All values below are estimates from a machine-learned model of what the named method would give, not calculations or measurements. Some random noise has been added.

The estimated r2SCAN interface segregation energy (lowest-energy interface site minus semiconductor bulk site) for an extra Nb atom between lattice sites at the buried interface of a-Zr0.8Sc0.2O1.9-covered germanium(001) (remark: an idealized interface; a learned potential made the glass) is about -3.70 eV.
This section concerns a substitutional C atom at the plane of contact between CaBi2 (relaxed from COD 7226121) and silicon(001) (remark: an idealized interface), whose best-site segregation energy (interface minus semiconductor interior) in estimated r2SCAN is -0.57 eV.
Density functional theory with estimated HSE06 puts the binding energy (positive if they attract) (between neutral defects) for the Zn-Sb pair (Znᵢ–Sb_O) in B1 magnesium oxide at 6.3 eV.
Here the association energy for neutral defects (positive if bound) for silicon-site niobium neighboring silicon-site phosphorus in zincblende SiC is given by estimated HSE06 as about 1.1 eV.
System: the complex formed by a C-for-Ga substitution and a Se-for-As substitution in cubic gallium arsenide; functional: estimated HSE06; binding energy E_b (positive = bound) for neutral pair from neutral constituents: 0.51 eV.
Q: What is the estimated HSE06 binding energy (positive if they attract) (between neutral defects) for the Nb-Na pair (Nb_{Si}–Na_{i}) in silicon? A: 1.3 eV.
For the work of separation (relaxed separated slabs minus the joined interface, per unit area, with the impurity on its preferred side) of nickel(111) on yttrium orthosilicate (-111) with an amount of Mn equivalent to 2/3 ML between them (remark: not checked against measurements), estimated r2SCAN yields 1.82 J m⁻².
The estimated HSE06 binding energy (positive if they attract) (between neutral defects) for the Pd_i-Zr_i complex in α-SnO is 0.8 eV.
If you need the segregation energy per dopant atom for an extra Mn atom between lattice sites at the buried interface of a-Sc0.9Si0.1O1.55-covered germanium(001) (remark: an idealized interface; a learned potential made the glass), estimated r2SCAN gives -0.9 eV.
Within the estimated r2SCAN approximation, the segregation energy (best interface site versus semiconductor bulk, negative values favour pile-up) for N on a host lattice site in the interfacial region of rhodium germanide (MnP type)/germanium(001) (remark: an idealized interface) takes the value about -1.01 eV.
The interstitial trapping energy for an interstitial O atom bound to a single Sb4V defect in diamond-cubic Ge (Fd-3m) (remark: all defects neutral), according to estimated HSE06, is 1.08 eV.
The estimated HSE06 number for the neutral-interstitial binding energy of one Ni atom in an interstitial position trapped by the vacancy-dopant cluster Zn4V in Ge is 1.04 eV.
